These calculated values have been blurred a little, so none is exact

When the (Sr_Hf + Sn_Hf) complex in baddeleyite-type hafnium oxide is calculated with approximate HSE06 hybrid DFT, the binding energy (positive if they attract) (Sn_Hf(0) + Sr_Hf(-2) → Sn_Hf–Sr_Hf(-2)) is 0.28 eV.